K2ZnInB9O17 (C2/c), evaluated at temperature T = 300 K
functional: ML-DFT (r2SCAN)
lattice thermal conductivity without isotope scattering: 1.45 W/m·K

Cu2Si3O7 (P21/m), interstitial Ag
functional: ML-hybrid DFT (HSE06)
remark: further charges may be stable
(+/0) CTL above the VBM: 2.73 eV

RuAl(110) on Pt2Si(112) (ThH2 structure)
functional: ML-r2SCAN+rVV10
remark: this method failed a lab check
work of separation: 3.75 J/m²

BeTe(001)/Pd5B2 interface
functional: ML-DFT (r2SCAN)
energy per unit interface area: 0.78 J/m²

Zr4NiPd (P4/mcc)
functional: ML-DFT (r2SCAN)
predicted bandgap: 0.00 eV

Sr3Bi2Se6 (C2/m), (001) surface, from the bulk band edges
functional: ML-hybrid DFT (HSE06)
E_vac − E_VBM: 5.62 eV

AsAl3(BO3)4 (R32), As vacancy, in the growth that favours it most
functional: ML-r2SCAN with HSE06 band edges
remark: further charges may be stable
formation energy with the Fermi level at midgap: 0.50 eV

Rb2HgSe2 (Pbam), at 300 K
functional: ML-r2SCAN+rVV10
lattice thermal conductivity without isotope scattering: 0.70 W/m·K